* copper containing dissolved gold at 650 kelvin: ML-r2SCAN free energy of grain boundary segregation -0.33 eV
* La in Ag at 600 K: ML-r2SCAN free energy of grain boundary segregation -0.93 eV
* Ca in Ru at 400 K: ML-r2SCAN free energy of grain boundary segregation -1.20 eV
* Zn in Ag at 750 K: ML-r2SCAN free energy of grain boundary segregation -0.14 eV
* palladium containing dissolved carbon at 650 kelvin: ML-r2SCAN free energy of grain boundary segregation -0.24 eV
* tungsten containing dissolved osmium at 700 kelvin: ML-r2SCAN free energy of grain boundary segregation -1.22 eV
* aluminum containing dissolved ruthenium at 650 kelvin: ML-r2SCAN free energy of grain boundary segregation -0.48 eV
* palladium containing dissolved bromine at 600 kelvin: ML-r2SCAN free energy of grain boundary segregation -0.77 eV
* ruthenium containing dissolved magnesium at 400 kelvin: ML-r2SCAN free energy of grain boundary segregation -0.60 eV
* tungsten containing dissolved mercury at 600 kelvin: ML-r2SCAN free energy of grain boundary segregation -1.77 eV
* copper containing dissolved arsenic at 500 kelvin: ML-r2SCAN free energy of grain boundary segregation -0.62 eV
* ruthenium containing dissolved molybdenum at 400 kelvin: ML-r2SCAN free energy of grain boundary segregation -0.16 eV
* copper containing dissolved sulfur at 850 kelvin: ML-r2SCAN free energy of grain boundary segregation -0.93 eV
* Rh in Cu at 500 K: ML-r2SCAN free energy of grain boundary segregation -0.13 eV
* rhodium containing dissolved fluorine at 750 kelvin: ML-r2SCAN free energy of grain boundary segregation -1.36 eV
* In in Ni at 400 K: ML-r2SCAN free energy of grain boundary segregation -0.74 eV
* aluminum containing dissolved lanthanum at 900 kelvin: ML-r2SCAN free energy of grain boundary segregation -1.78 eV
* silver containing dissolved barium at 550 kelvin: ML-r2SCAN free energy of grain boundary segregation -1.38 eV
* Cd in Cu at 850 K: ML-r2SCAN free energy of grain boundary segregation -0.49 eV
* Zn in Ru at 400 K: ML-r2SCAN free energy of grain boundary segregation -0.47 eV
* cobalt containing dissolved fluorine at 500 kelvin: ML-r2SCAN free energy of grain boundary segregation -1.31 eV
* rhodium containing dissolved oxygen at 600 kelvin: ML-r2SCAN free energy of grain boundary segregation -1.18 eV
* tungsten containing dissolved manganese at 700 kelvin: ML-r2SCAN free energy of grain boundary segregation -0.64 eV
* tantalum containing dissolved gold at 600 kelvin: ML-r2SCAN free energy of grain boundary segregation -0.55 eV
* silver containing dissolved thallium at 750 kelvin: ML-r2SCAN free energy of grain boundary segregation -0.23 eV
* palladium containing dissolved bromine at 900 kelvin: ML-r2SCAN free energy of grain boundary segregation -0.71 eV
* Na in Mo at 750 K: ML-r2SCAN free energy of grain boundary segregation -1.13 eV
* silver containing dissolved lithium at 900 kelvin: ML-r2SCAN free energy of grain boundary segregation -0.08 eV
* aluminum containing dissolved niobium at 700 kelvin: ML-r2SCAN free energy of grain boundary segregation -0.37 eV
* Br solute in hcp Co at 750 K: ML-r2SCAN free energy of grain boundary segregation -1.09 eV
* palladium containing dissolved molybdenum at 800 kelvin: ML-r2SCAN free energy of grain boundary segregation -0.16 eV
* palladium containing dissolved lanthanum at 600 kelvin: ML-r2SCAN free energy of grain boundary segregation -0.94 eV